## Hf2Ge3Sb12Te15W6 (space group I4/mmm, no. 139)
ML-r2SCAN meta-GGA results
shear modulus μ: 45 GPa